A fitted model's guesses for known or invented materials

At the ML-DFT-r2SCAN level, Bi5CrHf (P4/mmm) shows a shear modulus G of 12.9 GPa.
At the ML-DFT-r2SCAN level, Th2O2S (P-3m1) shows a shear modulus G of 65 GPa.
At the ML-DFT-PBEsol level, ReMo11Gd8N24 (Amm2) shows a shear modulus G of 137 GPa.
According to ML-DFT-r2SCAN, Sn2Pt3Sb (P-62m) has a shear modulus G of 43.2 GPa.
According to ML-DFT-PBEsol, Al3Pd2Ca4 (P4/mmm) has a shear modulus G of 24.5 GPa.
According to ML-r²SCAN+rVV10, AuBiRb2S14 (P1) has a shear modulus G of 6.7 GPa.
At the ML-DFT-r2SCAN level, Zn15Mg8CaSe24 (P1) shows a shear modulus G of 21.9 GPa.
At the ML-DFT-r2SCAN level, GaCoV6 (I41/amd) shows a shear modulus G of 84 GPa.
At the ML-DFT-r2SCAN level, Ru5Nb3 (Cmmm) shows a shear modulus G of 116 GPa.
At the ML-DFT-r2SCAN level, RbCr3O5 (P21/m) shows a shear modulus G of 69 GPa.
At the ML-DFT-r2SCAN level, Si15BC16 (P3m1) shows a shear modulus G of 187 GPa.
According to ML-r²SCAN+rVV10, Rb7KAt4O2 (P-421m) has a shear modulus G of 7.1 GPa.
According to ML-DFT-r2SCAN, LiGd4H3Br8 (Pm) has a shear modulus G of 12.9 GPa.
According to ML-DFT-r2SCAN, SnLa2CaO6 (R-3) has a shear modulus G of 54 GPa.
According to ML-DFT-r2SCAN, Ga4Ta2Sc (P-1) has a shear modulus G of 77 GPa.
At the ML-r²SCAN+rVV10 level, La5Ge4 (Pnma) shows a shear modulus G of 26.5 GPa.
According to ML-DFT-r2SCAN, InAg2Y3 (P-3m1) has a shear modulus G of 28.5 GPa.
According to ML-DFT-r2SCAN, Sn4Fe4ZrHf2 (Cmmm) has a shear modulus G of 59 GPa.
According to ML-DFT-r2SCAN, AuCoMn2 (Fm-3m) has a shear modulus G of 62 GPa.
According to ML-DFT-r2SCAN, Hf4CaSr3Si2C6O4 (P31m) has a shear modulus G of 109 GPa.
According to ML-r²SCAN+rVV10, silicon diarsenide (Pnma) has a shear modulus G of 21.0 GPa.
According to ML-DFT-PBEsol, GaOsCrNbC2 (P63/mmc) has a shear modulus G of 126 GPa.
At the ML-DFT-r2SCAN level, Al8AgSc2 (P-1) shows a shear modulus G of 57 GPa.
According to ML-DFT-r2SCAN, SnPt2Sb (P4/mmm) has a shear modulus G of 28.1 GPa.
According to ML-r²SCAN+U, V7ZnSr16O32 (C2/m) has a shear modulus G of 69 GPa.
At the ML-r²SCAN+rVV10 level, Hf2In3S3 (Pm) shows a shear modulus G of 26.6 GPa.
At the ML-r²SCAN+U level, CuMn2S6 (P-31m) shows a shear modulus G of 27.7 GPa.
At the ML-r²SCAN+rVV10 level, Mg2Ge2Sb3P (C2) shows a shear modulus G of 23.1 GPa.
According to ML-DFT-r2SCAN, Ni2Ta2As (Imm2) has a shear modulus G of 96 GPa.
At the ML-r²SCAN+U level, Tl3FeBr9F3 (P-4) shows a shear modulus G of 5.0 GPa.
According to ML-DFT-r2SCAN, RuNb11 (Immm) has a shear modulus G of 39.1 GPa.
According to ML-DFT-r2SCAN, Sn4Ga3AuSr2 (P-4m2) has a shear modulus G of 13.3 GPa.